The following values are all machine-learning estimates of the named functional's results, rather than calculations or measurements. Some random noise has been added.

Method: estimated DFT (r2SCAN); property: work of separation after relaxation; structure: the interface between In(101) and Mo-terminated Mo$_{2}$B(001) containing a sheet density of 1.4e15 B atoms per cm² (remark: not checked against measurements); value: 1.39 J/m^2.
As for W(110) on B-terminated W$_{2}$B(001) with Si at a dose of 1.5e15 cm^-2 trapped beneath the film (remark: not checked against measurements), the relaxed separation energy per unit area with estimated DFT (r2SCAN) comes out at about 2.58 J/m^2.
The estimated DFT (r2SCAN) interfacial work of separation for the Cu(111)/ZrN(110) interface after the addition of 10.1 N atoms per square nanometre (remark: not checked against measurements) is 2.67 J/m^2.
The estimated DFT (r2SCAN) data give the film-substrate work of separation (including relaxation, with the impurity remaining on the surface where it is more stable) for ZrC(110) covered first with Zr at an areal density of 6.4 nm^-2 and then with Cu(001) (remark: not checked against measurements) as 2.77 J/m^2.
This section concerns the Bi(0001)-on-MoSi$_{2}$(110) interface carrying Cl at a dose of 2.4e14 cm^-2 (remark: not checked against measurements), whose interfacial work of separation (both surfaces relaxed, impurity retained by the one that binds it more strongly) in estimated DFT (r2SCAN) is 0.1 J/m^2.
For the Ga(010)/corundum-type Al$_{2}$O$_{3}$(01$\bar{1}$2) interface with 12.3 atoms/nm² of O (remark: not checked against measurements), we find the estimated DFT (r2SCAN) work of adhesion (energy per area to part the interface into relaxed surfaces, leaving the impurity where the energy is lower) to be about 1.8 J/m^2.
Question: For the interface between Pd(111) and RuO$_{2}$(100) containing F at 1/3 monolayer coverage (remark: not checked against measurements), what is the interfacial work of separation in estimated DFT (r2SCAN)? Answer: 1.4 J/m^2.
This section concerns the V(110)/PbF$_{2}$(111) boundary decorated with a sheet density of 1.0e15 N atoms per cm² (remark: this method failed a lab check: a work of adhesion's change between two substrates), whose interfacial work of separation in estimated r2SCAN+rVV10 is 0.7 J/m^2.
With estimated DFT (r2SCAN), the relaxed film-substrate work of separation for the K(110)/MoC(10$\bar{1}$1) boundary decorated with 3.3 H atoms per square nanometre (remark: not checked against measurements) is about 0.80 J/m^2.
Estimated DFT (r2SCAN) predicts the relaxed separation work for W(110)/LaOBr(001) with a sheet density of 1.3e15 Si atoms per cm² between film and substrate (remark: not checked against measurements) to be 0.07 J/m^2.
Within estimated DFT (r2SCAN), the relaxed work of adhesion for the interface between K(110) and TiSi(001) containing 7.1 atoms of Cl per square nanometre (remark: not checked against measurements) comes to 0.6 J/m^2.
The estimated DFT (r2SCAN) result for the relaxed interfacial work of separation of the interface between CuPd(110) and WO$_{2}$(100) containing 3.6e14 N atoms per square centimetre (remark: not checked against measurements) is 1.6 J/m^2.
Modelling Mo(110) on LiF(001) with 7.9e14 P atoms per square centimetre between them (remark: this method failed a lab check: a work of adhesion's change between two substrates) with estimated r2SCAN+rVV10, one finds that the relaxed work of separation (impurity left on the energetically preferred surface) is 0.2 J/m^2.
Within estimated DFT (r2SCAN), the separation energy per unit area (after relaxation, impurity kept on the side that minimizes the energy) for the interface between Sn(100) and CoSi$_{2}$(110) containing C at an areal density of 2.5 nm^-2 (remark: not checked against measurements) comes to about 1.5 J/m^2.
Within estimated r2SCAN+rVV10, the relaxed separation work for Cr(110) in contact with Y$_{2}$O$_{3}$(110) across an interface containing Cr at an areal density of 7.6 nm^-2 (remark: this method failed a lab check: a work of adhesion's change between two substrates) comes to 2.2 J/m^2.
Estimated DFT (r2SCAN) predicts the work of separation (relaxed separated slabs minus the joined interface, per unit area, with the impurity on its preferred side) for the Rh(111)/baddeleyite-type HfO$_{2}$(001) stack with 6.3 S atoms per square nanometre between the layers (remark: not checked against measurements) to be 0.1 J/m^2.
